Estimated by a model fitted to DFT

Task: estimate the surrogate HSE06 result for Ti on Hf's site next to interstitial Na in monoclinic HfO2 in P21/c (remark: shallow levels aren't counted).
Answer: (2+/+) thermodynamic transition level above the valence band edge 0.23 eV